# Machine-learning estimates for real and hypothetical materials (not calculations)

crystal	symmetry	case	method	remark	result
ScIrGa	P-62m	(10-10) surface	ML-r²SCAN	-	work function 3.78 eV
film of Sc5Sn3 on silicon (111)	-	-	ML-r2SCAN with HSE06 band edges	this method failed a lab check	electron barrier 0.21 eV
film of Yb3Ge5 on aluminum phosphide (110)	-	-	ML-r²SCAN	-	interface energy 0.37 J/m²
Ho2YLa3Te3O6	Cm, No. 8	T/K = 300	ML-r²SCAN	-	isotopically pure lattice thermal conductivity 4.0 W/(m K)